Calculated results with some random noise added

WS2 (space group P63/mmc), Au_i with charge +1, bulk 2H; approximate HSE06 (remark: r2SCAN's barrier changed by -0.10 eV from the smaller supercell to the larger, so it may not be converged in the cell's size); migration barrier (within the (0 0 1) plane): 0 eV
bixbyite In2O3, vacancy on the O site beside a missing In atom; approximate HSE06 (remark: the host may rearrange around v_In–v_O(+2)); binding energy (Fermi level at mid-gap): 1.44 eV
wurtzite GaN (space group P63mc), B_Ga substitutional defect adjacent to an interstitial N atom; approximate HSE06; +3/+2 thermodynamic level (from VBM): -0.22 eV
monoclinic HfO2, Lu on Hf's site; approximate HSE06; location of ε(+1/0) above the valence band edge: 0.13 eV
monoclinic ZrO2, Ti on Zr's site next to interstitial O; approximate HSE06; transition level below conduction band (+1/0): 3.9 eV
cubic BN, C at a site normally held by N and S occupying one N site on neighbouring sites; approximate HSE06; binding energy (positive if they attract) (C_N(-1) + S_N(+1) → C_N–S_N(0)): 0.71 eV
α-quartz SiO2, Sn on Si's site next to interstitial Cu; approximate HSE06; binding energy when E_F lies at the valence band's top: 0.83 eV
α-Al2O3, substitutional N on the O sublattice next to a vacancy on the O site; approximate HSE06; complex binding energy, N_O(+1) + v_O(+2) → N_O–v_O(+3): 0.28 eV
4H-SiC (space group P63mc), F on C's site next to interstitial F; approximate HSE06; binding energy (positive if they attract) (Fermi level at the conduction band's bottom): 1.96 eV
zinc-blende GaAs, B on Ga's site next to interstitial Li; approximate HSE06; neutral binding energy: -0.18 eV
Si-I, substitutional S on the Si site as a nearest neighbour of Ge occupying one Si site; approximate HSE06; binding energy (positive if they attract) (Ge_Si(0) + S_Si(0) → Ge_Si–S_Si(0)): 0.08 eV
Ga2O3, interstitial Ni in the +1 charge state, β-phase, unpaired electrons: 1; approximate r2SCAN; activation energy for migration (along [0 1 0]): 0.4 eV
cubic BAs (space group F-43m), Be on B's site next to a vacancy of B; approximate HSE06; binding energy associated with Be_B(-1) + v_B(0) → Be_B–v_B(-1): -0.05 eV
β-Si3N4, Hf_Si substitutional defect directly beside C on the N sublattice; approximate HSE06; complex binding energy for total charge +1: -0.5 eV
hafnon, HfSiO4, vacancy on the Hf sublattice with interstitial H as its nearest neighbour; approximate HSE06 (remark: the host may rearrange around v_Hf–H_i(+1)); pair binding energy (v_Hf(0) + H_i(+1) → v_Hf–H_i(+1)): 1.89 eV
hexagonal La2O3 (space group P-3m1), Sr on La's site next to a vacancy of O; approximate HSE06; charge-conserving binding energy for Sr_La(-1) + v_O(+1) → Sr_La–v_O(0): 0.18 eV